ML estimates for real and hypothetical materials (not calculations)

TaRu2Au (No. 123)
functional: ML-r2SCAN
interband part of Im ε(ω) at a photon energy of 0.5 eV: 26.8

Fe6PSi (P4/mmm)
functional: ML-r2SCAN
hyperbolic window width: 0.000 eV

I4/mmm Ba2SnO4(001) on Fm-3m SrO(100)
functional: ML-r2SCAN+rVV10
interface dipole potential step ΔV: -0.30 eV

TiW4C5 (No. 194)
functional: ML-r2SCAN
vibrational energy at 0 K: 79 meV atom⁻¹

In6IrSe2F (P1)
functional: ML-r2SCAN+rVV10
stiffness coefficient c13: 27 GPa

Zn3Mo11W5 (Immm)
functional: ML-r2SCAN
abs. cross section per particle volume (small sphere in water, 700–1350 nm): 3.29 μm²/μm³

Bi2IrO5 (P1), neutral Bi vacancy, Bi-rich
functional: ML-r2SCAN
total moment difference (final − initial): 0.71 μ_B

Ba3TaSe6 (P21/c)
functional: ML-r2SCAN
elastic modulus (E): 37.4 GPa

Yb2S3 (R-3c)
functional: ML-r2SCAN
root-mean-square Fermi velocity: 0.87 ×10⁵ m/s

CaCoSbO6 (No. 149)
functional: ML-r2SCAN
saturation magnetic polarisation Js: 0.133 T

InRhGa4 (No. 63)
functional: ML-r2SCAN
reflectivity at 550 nm: 67.7 %

Y2GaBi (Cmcm)
functional: ML-r2SCAN
lightness (L*): 71.7

AgNiCoO4 (No. 62)
functional: ML-r2SCAN+SOC
spin-splitting coefficient αVB: 0.0000 eV Å

BaSrPtFe (No. 5)
functional: ML-r2SCAN+rVV10
atomic volume: 33.4 Å3/atom

NaTaO3 (No. 2)
functional: ML-r2SCAN
θD (from mean phonon frequency): 670 K

KMn(SO4)2 (No. 12)
functional: ML-r2SCAN
energy of the next conduction band above the lowest one: 2.89 eV